ML-r2SCAN+rVV10 predicts that orthorhombic Ge<sub>3</sub>CuH<sub>4</sub>O<sub>4</sub> (space group Pmm2) has a shear modulus of 14 GPa.
ML-r²SCAN predicts that monoclinic K<sub>3</sub>PuF<sub>9</sub> (space group Cc) has an electron effective mass of 34 electron masses.
ML-HSE06 + spin-orbit coupling predicts that Ge/Si0.46875Ge0.40625Sn0.125 on GaAs(001) (remark: this method failed a lab check) has a hole barrier from the first layer into the second of 0.2 eV.
ML-r²SCAN predicts that a-Se<sub>19</sub>Te<sub>29</sub>Zn<sub>52</sub> (remark: a learned potential made the glass) has a static dielectric constant of 15.
ML-r2SCAN+rVV10 gives the I4/mmm Ba<sub>2</sub>SnO<sub>4</sub>(001)/Pm-3m Mg<sub>3</sub>NF<sub>3</sub>(100) interface (remark: this method failed a lab check) a work of separation of 1.3 J/m².
ML-GGA-PBEsol gives the (001) facet of triclinic Ni<sub>2</sub>Sb<sub>2</sub>O<sub>7</sub> (space group P-1) a surface energy of 0.9 J/m².
ML-r2SCAN+rVV10 gives monoclinic Rb<sub>6</sub>AlSb<sub>3</sub> (space group P2<sub>1</sub>/m) a hole mass of 2.4 m_e.
ML-r2SCAN+rVV10 with HSE06 band edges predicts that a film of Ti(0001) on α-silicon nitride-type Si<sub>3</sub>N<sub>4</sub>(10−10) has an electron barrier of 3.2 eV.
ML-r²SCAN predicts that hexagonal PrBaGa (space group P-62m) has a formation energy of -0.4 eV per atom.
ML-r2SCAN with HSE06 band edges gives S on the Te site in orthorhombic Te<sub>2</sub>SO<sub>3</sub> (space group Pmn2<sub>1</sub>) (in the growth that favours it most) (remark: further charges may be stable) a formation energy with Fermi level in mid gap of 0.7 eV.
ML-r2SCAN+rVV10 with HSE06 band edges gives the Cmc2<sub>1</sub> SrBi<sub>2</sub>Ta<sub>2</sub>O<sub>9</sub>(100)/Pnnm RuAs<sub>2</sub>(010) interface a valence offset (film less substrate) of -2.1 eV.
ML-r2SCAN+rVV10 predicts that the P6<sub>3</sub>/mmc Ti(0001)/Fm-3m PbTe(100) interface (remark: this method failed a lab check) has a work of separation of 2.4 J/m².